Estimated by a model fitted to DFT

compound	theory	remark	work of separation per unit area [J m⁻²]
Hf(10-11) grown on BaZnF$_{4}$(010)	ML-estimated r2SCAN+rVV10	this method failed a lab check: work of separation	1.17
PrB$_{6}$(111) grown on ScAl$_{3}$(111)	ML-estimated r2SCAN+rVV10	-	2.88
Fm-3m Ac(111) on Pm-3m CoGa(110)	ML-estimated r2SCAN+rVV10	-	2.53
FeAl$_{6}$(100) grown on CaTiO$_{3}$(100)	ML-estimated r2SCAN+rVV10	this method failed a lab check: work of separation	1.53
Mn$_{2}$Au(001) grown on SrCaGe(001)	ML-estimated r2SCAN+rVV10	this method failed a lab check: work of separation	1.58
HfTe$_{2}$(0001) grown on K$_{2}$S(110)	ML-estimated r2SCAN+rVV10	this method failed a lab check: work of separation	0.32
NiGe(011) grown on FeNi$_{3}$(110)	ML-estimated r2SCAN+rVV10	-	3.32
Ti$_{3}$AlN(100) grown on PdSe$_{2}$(001)	ML-estimated r2SCAN+rVV10	this method failed a lab check: work of separation	2.44
P63mc InN(11-20) on F-43m CdSe(110)	ML-estimated r2SCAN+rVV10	-	0.92
CoSi(111) grown on HfMo$_{2}$(111)	ML-estimated r2SCAN+rVV10	-	4.69
PtSn$_{2}$(110) grown on V$_{8}$N(110)	ML-estimated r2SCAN+rVV10	-	3.16
K$_{2}$HgO$_{2}$(001) grown on Na$_{2}$S(111)	ML-estimated r2SCAN+rVV10	-	0.53
Cmcm Sr3Sn2O7(100) on Fd-3m ZnCr2O4(100)	ML-estimated r2SCAN+rVV10	-	1.65
ZrAl$_{3}$(001) grown on YGe(001)	ML-estimated r2SCAN+rVV10	-	1.93
TaAs$_{2}$(10-1) grown on MoP$_{2}$(021)	ML-estimated r2SCAN+rVV10	-	1.42
Fd-3m MgCu2(111) on Pm-3m Ti3AlN(100)	ML-estimated r2SCAN+rVV10	-	3.05